La₄Cu₅Ga₃ (Cm, No. 8) / ML-r²SCAN / estimated energy gap 0.00 eV
MgIn2Cl4 (Pbam) / ML-r²SCAN and r²SCAN+rVV10 / static relative permittivity 21.9
Fm3̄m SnTe (100) on P6₃mc AlN (101̄0), fit 2 / ML-r²SCAN+rVV10 with HSE06 band edges / VBO (SnTe relative to AlN) 3.02 eV
SrAg2AsS4 (I222) / ML-r²SCAN, from the Fermi surface / mean free-carrier plasma frequency ω_pl 1.58 eV